Machine-learning estimates, not calculations

When Y migration by the vacancy mechanism in SiC (P63mc) (4H, on Si's site, paired with a vacancy of Si, charge -1) is calculated with ML-estimated r2SCAN meta-GGA, the migration barrier is 4.24 eV. We ran ML-estimated HSE06 hybrid DFT on Zn migration by the interstitial mechanism in ZrO2 (P21/c) (monoclinic, charge 0) and found that its migration barrier is 2.2 eV.